Estimates, from a fitted model

Columns: ML-estimated C12 [gigapascals]; ML-estimated enthalpy of formation [eV/atom]; ML-estimated incompressibility [GPa]
DyFePt4 (P6/mmm, hexagonal) = 154 -0.70 200
Sr3Mn2 = 8.7 0.06 20
manganese(II) hexafluorotitanate = 8.6 -3.4 15
Cu2SiO4 = 105 -1.8 100
Ni3POsRu2 = 210 -0.20 270
B6N = 116 -0.38 220
NaCdF3 (Pm-3m) = 37.4 -2.6 58
RbTl0.8455Sn0.0445Ru3 = 63 0.28 71
PbMg0.15Ta0.85O3 = 80 -2.4 110
Al2VP3O12 = 20.7 -2.8 49
tellurium hexafluoride = 4.23 -2.1 9
Fe3Sb6.2Te0.8 = 39.2 -0.13 80
RbYF4 = 27.8 -4.0 48
TlCd0.95Ca0.05F3 = 37.0 -2.2 54
Mg0.97Mn0.03O2H2 = 43.5 -1.9 41
Pt0.4Rh0.6 = 205 -0.02 270
LuGe2 = 57 -0.62 90
Ag0.97Cu0.03GaS2 (I-42d, tetragonal) = 58 -0.64 67
Co0.74Cu0.064Fe0.18Al2Ni0.016O4 = 176 -2.9 210
MnSiCu2 = 112 -0.13 130
cadmium peroxide = 93 -0.8 130
Al4Ho2FeSb2 = 55 -0.63 90
Tm2Pb2O7 = 103 -2.4 170
AlCu3 = 117 -0.18 130
KRb2TlCl6 = 10.2 -1.7 15
Al0.4715Fe0.4715O = 133 -2.5 180
Sc0.08Hf0.92 (P63/mmc, hexagonal) = 69 -0.07 100
CGe = 114 0.12 200
SrTiTeS6 = 30.6 -1.1 36
Si0.97Ge0.03 = 58 -0.06 90
Dy1.4Tm0.6Ti2O7 = 122 -3.6 200
LiClO3 = 15.8 -0.78 27